Predictions of a model fitted to DFT for materials that may not exist.

Compound  Method  Interface energy [J/m²]
Hf4CuSi4/GaN(10-10) Schottky junction  ML-r2SCAN  0.67
ScZn/β-Ga2O3(100) Schottky junction  ML-r2SCAN  -4.29
Tl/β-Ga2O3(001) Schottky junction  ML-r2SCAN  1.33
ZrMo2 on 3C-SiC(001)  ML-r2SCAN  1.59
HfRh3/CdTe(110) Schottky junction  ML-r2SCAN  0.82
NiGe/GaN(0001) Schottky junction  ML-r2SCAN  1.68
Pd5B2/diamond(100) Schottky junction  ML-r2SCAN  4.23
IrSn2 on Si(111)  ML-r2SCAN  0.43
PdH on GaN(000-1)  ML-r2SCAN  0.44
ErZn12/6H-SiC(000-1) Schottky junction  ML-r2SCAN  1.87
RuB2/c-BN(001) Schottky junction  ML-r2SCAN  4.17
ZrVSi/CdZnTe2(001) Schottky junction  ML-r2SCAN  0.27
YPt3/BeTe(001) Schottky junction  ML-r2SCAN  0.23
Y2C/InGaP2(001) Schottky junction  ML-r2SCAN  -2.06
TaB2/ZnTe(110) Schottky junction  ML-r2SCAN  1.41
NbGa3/Ge(111) Schottky junction  ML-r2SCAN  1.10
ZrV2/Ga2AsSb(001) Schottky junction  ML-r2SCAN  -0.62
BaGe6 on CdSe(0001)  ML-r2SCAN  -1.09
HfC/InAlAs2(001) Schottky junction  ML-r2SCAN  0.90
YSb on F-terminated diamond(111)  ML-r2SCAN  -5.08
Pt2Sn3/Si(111) Schottky junction, with interfacial B  ML-r2SCAN  0.67
PdZn/H-terminated diamond(100) Schottky junction  ML-r2SCAN  1.48
ZrCu5 on ZnTe(110)  ML-r2SCAN  0.64
ZrIr3 on GaN(10-10)  ML-r2SCAN  1.60